Machine-learning estimates, not calculations

Formula, Symmetry, Case, Method, Remark, Result
monoclinic ZrO2, -, single P atom replacing O paired with the Na_i defect at nearest-neighbour distance, ML-estimated HSE06, shallow levels aren't counted, E(+8/+6) − E_VBM 1.23 eV
monoclinic HfO2, -, complex of Lu at a Hf site and Re on the Hf site, estimated HSE06, shallow levels aren't counted, location of ε(+1/0) above the valence band edge 2.79 eV
4H-SiC, -, As on C's site next to S on C's site, estimated HSE06, shallow levels aren't counted, thermodynamic +2/+1 level above the valence band 2.32 eV
wurtzite AlN, P63mc, Zr occupying one Al site next to a single Mn atom replacing Al, ML-HSE06, shallow levels aren't counted, energy of the +1/0 transition above the valence band top 1.75 eV
sapphire (Al2O3), -, complex of Fe at an Al site and a vacant Al site, ML-estimated HSE06, shallow levels aren't counted, transition level for +3/+2 relative to the VBM 0.09 eV
C, Fd-3m, Mn on C's site next to interstitial Be, estimated HSE06, shallow levels aren't counted, ε(0/-1) referenced to the valence band edge 4.56 eV
beta-Si3N4, -, Si vacancy as a nearest neighbour of La occupying one Si site, ML-predicted HSE06, shallow levels aren't counted, ε(-4/-5) − E_V 4.14 eV
β-Ga2O3, -, Y on Ga's site next to interstitial Cl, estimated HSE06, shallow levels aren't counted, position of the +1/0 level above the VBM 2.65 eV
α-quartz SiO2, P3221, first-neighbour pair formed by a single Ga atom replacing O and the H_i defect, ML-predicted HSE06, shallow levels aren't counted, location of ε(+2/+1) above the valence band edge 2.26 eV
"Hf0.5Zr0.5O2 in hafnia's polar orthorhombic form, with Hf and Zr in alternate (001) planes", -, Zr vacancy beside Ag replacing a Zr atom, estimated HSE06, shallow levels aren't counted, transition level above valence band (0/-1) 0.86 eV
diamond cubic Si, -, one Se atom in place of a host Si atom and the Na_i defect on neighbouring sites, ML-estimated HSE06, shallow levels aren't counted, +2/+1 ionization level above the VBM 0.21 eV